Estimated by a model fitted to DFT

A complex of a Na interstitial and a Ge atom occupying a Si lattice site (Na<sub>i</sub>–Ge<sub>Si</sub>) in beta-Si<sub>3</sub>N<sub>4</sub> was studied in ML-predicted hybrid DFT (HSE06) (remark: shallow levels aren't counted), where its (1−/1+) defect level above the top of the valence band equals 3.79 eV.

Within estimated hybrid DFT (HSE06), a complex of a Fe interstitial and P on a lattice site (Fe<sub>i</sub>–P<sub>Si</sub>) in diamond cubic Si (remark: shallow levels aren't counted) is found to have a (1+/2+) defect level above the top of the valence band of 0.28 eV.

In on Hf's site next to Zn on Hf's site in HfZrO4 in Pc (an ordered alloy) was studied in ML-hybrid DFT (HSE06) (remark: shallow levels aren't counted), where its (0/1+) defect level above the top of the valence band equals 0.57 eV.

A complex of a Cu interstitial and an Al atom occupying a Hf lattice site (Cu<sub>i</sub>–Al<sub>Hf</sub>) in monoclinic HfO<sub>2</sub> was studied in surrogate hybrid DFT (HSE06) (remark: shallow levels aren't counted), where its (0/1+) defect level above the top of the valence band equals 2.87 eV.

Within estimated hybrid DFT (HSE06), a complex of a missing Al atom and an As atom occupying an Al lattice site (VAl–AsAl) in alpha-Al<sub>2</sub>O<sub>3</sub> in R-3c (remark: shallow levels aren't counted) is found to have a (1+/2+) defect level above the top of the valence band of 0.79 eV.

Within estimated hybrid DFT (HSE06), a complex of a Mn atom occupying an Al lattice site and an As atom occupying a N lattice site (MnAl–AsN) in 2H-AlN (remark: shallow levels aren't counted) is found to have a (1+/2+) defect level above the top of the valence band of 1.19 eV.

C on O's site next to interstitial Be in alpha-quartz SiO2 in P3221 was studied in ML-estimated hybrid DFT (HSE06) (remark: shallow levels aren't counted), where its (1+/2+) defect level above the top of the valence band equals 1.15 eV.

Ag on B's site next to N on B's site in h-BN in P63/mmc was studied in estimated hybrid DFT (HSE06) (remark: shallow levels aren't counted), where its (1+/2+) defect level above the top of the valence band equals 0.04 eV.

N on O's site next to Nb on In's site in InGaZnO4 in P2/m (an ordered alloy) was studied in ML-hybrid DFT (HSE06) (remark: shallow levels aren't counted), where its (1+/2+) defect level above the top of the valence band equals 0.81 eV.

Within surrogate hybrid DFT (HSE06), a complex of a Cr interstitial and a S atom occupying an As lattice site (Cr<sub>i</sub>–S<sub>As</sub>) in ZB GaAs (remark: shallow levels aren't counted) is found to have a (1+/2+) defect level above the top of the valence band of 0.5 eV.

C on Ca's site next to interstitial F in CaF2 in Fm-3m was studied in ML-predicted hybrid DFT (HSE06) (remark: shallow levels aren't counted), where its (5−/3−) defect level above the top of the valence band equals 8.5 eV.

A complex of a Ti atom occupying a Mo lattice site and a Ti atom occupying a Mo lattice site (TiMo–TiMo) in 2H-MoS<sub>2</sub> in P6<sub>3</sub>/mmc was studied in estimated hybrid DFT (HSE06) (remark: shallow levels aren't counted), where its (2−/1−) defect level above the top of the valence band equals 0.51 eV.

A complex of a Fe atom occupying a Ti lattice site and a Cd atom occupying a Sr lattice site (FeTi–CdSr) in tetragonal SrTiO<sub>3</sub> in I4/mcm was studied in estimated hybrid DFT (HSE06) (remark: shallow levels aren't counted), where its (1−/1+) defect level above the top of the valence band equals 0.89 eV.

A complex of a Re atom occupying a W lattice site and a Cu atom occupying a W lattice site (ReW–CuW) in 2H-WS<sub>2</sub> was studied in estimated hybrid DFT (HSE06) (remark: shallow levels aren't counted), where its (1−/0) defect level above the top of the valence band equals 0.3 eV.

Within surrogate hybrid DFT (HSE06), a complex of a Mn interstitial and a Na atom occupying a Zr lattice site (Mn<sub>i</sub>–Na<sub>Zr</sub>) in monoclinic ZrO<sub>2</sub> (remark: shallow levels aren't counted) is found to have a (0/1+) defect level above the top of the valence band of 1.8 eV.

Within estimated hybrid DFT (HSE06), a complex of a Zr atom occupying an Y lattice site and a Mg atom occupying an Y lattice site (ZrY–MgY) in cubic Y<sub>2</sub>O<sub>3</sub> (remark: shallow levels aren't counted) is found to have a (0/1+) defect level above the top of the valence band of 0.73 eV.

Within ML-predicted hybrid DFT (HSE06), Ga on Si's site next to interstitial Mn in 4H-SiC in P63mc (remark: shallow levels aren't counted) is found to have a (1−/0) defect level above the top of the valence band of 2.67 eV.

A complex of a Ni interstitial and a H interstitial (Ni<sub>i</sub>–H<sub>i</sub>) in zinc-blende ZnS was studied in estimated hybrid DFT (HSE06) (remark: shallow levels aren't counted), where its (2+/3+) defect level above the top of the valence band equals 0.18 eV.

B on C's site next to Se on C's site in C in Fd-3m was studied in estimated hybrid DFT (HSE06) (remark: shallow levels aren't counted), where its (1−/0) defect level above the top of the valence band equals 4.64 eV.

A complex of a Ga interstitial and a Be atom occupying a Ga lattice site (Ga<sub>i</sub>–Be<sub>Ga</sub>) in α-GaN was studied in ML-hybrid DFT (HSE06) (remark: shallow levels aren't counted), where its (0/2+) defect level above the top of the valence band equals 2.94 eV.

Within ML-estimated hybrid DFT (HSE06), a complex of a W atom occupying an Al lattice site and a Na atom occupying an Al lattice site (WAl–NaAl) in rhombohedral perovskite LaAlO<sub>3</sub> (remark: shallow levels aren't counted) is found to have a (1+/2+) defect level above the top of the valence band of 0.48 eV.

Within estimated hybrid DFT (HSE06), a complex of a N interstitial and Pt on a lattice site (N<sub>i</sub>–Pt<sub>Ge</sub>) in diamond-cubic Ge (remark: shallow levels aren't counted) is found to have a (1−/0) defect level above the top of the valence band of 0.32 eV.

Within ML-predicted hybrid DFT (HSE06), As on O's site next to Se on O's site in HfSiO4 in I41/amd (remark: shallow levels aren't counted) is found to have a (3+/5+) defect level above the top of the valence band of 1.05 eV.

Within ML-estimated hybrid DFT (HSE06), a complex of a Nb atom occupying a Zr lattice site and an As atom occupying a Si lattice site (NbZr–AsSi) in ZrSiO<sub>4</sub> in I4<sub>1</sub>/amd (remark: shallow levels aren't counted) is found to have a (1−/1+) defect level above the top of the valence band of 4.41 eV.